These calculated values have been blurred a little, so none is exact.

For a substitutional Pb impurity (Ge or Si site) at the Si0.5Ge0.5-on-Si(110) interface (impurity sheet density 1.19×10¹⁴ cm⁻²) (remark: the alloy is an ordered stand-in), approximate r2SCAN gives the partition energy (inside Si0.5Ge0.5 less inside Si) as 0.0 eV.
Going by approximate HSE06, the partition energy (inside In0.5Al0.5As less inside In0.5Ga0.5As) for selenium substituted for arsenic at the interface of In0.5Al0.5As grown on In0.5Ga0.5As(001) (impurity sheet density 1.44×10¹⁴ cm⁻²) should be about 0.1 eV.
For a substitutional Te impurity (Ge or Si site) at the Si0.75Ge0.25-on-Si(110) interface (impurity sheet density 1.19×10¹⁴ cm⁻²) (remark: the alloy is an ordered stand-in), approximate HSE06 gives the partition energy (inside Si0.75Ge0.25 less inside Si) as about 0.0 eV.
The approximate HSE06 prediction for the partition energy (inside GaAs less inside Ge) of H as an interstitial at the interface of GaAs on Ge(001) (1.55×10¹⁴ per cm²) (remark: another sort of site lies lower) is about 0.35 eV.
If approximate r2SCAN is used for O_i at the GaP/Si(001) heterointerface (impurity sheet density 1.69×10¹⁴ cm⁻²), the resulting partition energy (inside GaP less inside Si) is about 1.6 eV.
[approximate r2SCAN] The partition energy (inside Al0.5Ga0.5As less inside GaAs) for the Si-for-Al or Si-for-Ga substitution at the heterointerface of Al0.5Ga0.5As on (001)-oriented GaAs (impurity sheet density 1.56×10¹⁴ cm⁻²) is about 0.0 eV.
The approximate HSE06 partition energy (inside InAs less inside GaSb) for the InAs/GaSb(001) heterojunction with an interfacial H interstitial (impurity sheet density 1.33×10¹⁴ cm⁻²) is -0.1 eV.
The approximate HSE06 value of the partition energy (inside Si0.5Ge0.5 less inside Si) for Se in place of Ge or Si at the interface of Si0.5Ge0.5 on Si(110) (1.19×10¹⁴ per cm²) (remark: the alloy is an ordered stand-in) is about 0.0 eV.
The approximate HSE06 partition energy (inside Si0.5Ge0.5 less inside Ge) for substitutional Al on Ge or Si sites at the Si0.5Ge0.5/Ge(001) interface (impurity sheet density 1.55×10¹⁴ cm⁻²) (remark: the alloy is an ordered stand-in) is 0.3 eV.
In approximate r2SCAN, the partition energy (inside In0.5Ga0.5P less inside GaAs) associated with the Sc-for-Ga or Sc-for-In substitution at the heterointerface of In0.5Ga0.5P on (001)-oriented GaAs (impurity sheet density 1.56×10¹⁴ cm⁻²) is about -0.47 eV.
The approximate HSE06 data give the partition energy (inside Si0.75Ge0.25 less inside Si) for a substitutional Al impurity (Ge or Si site) at the Si0.75Ge0.25-on-Si(110) interface (impurity sheet density 1.19×10¹⁴ cm⁻²) (remark: the alloy is an ordered stand-in) as about -0.12 eV.
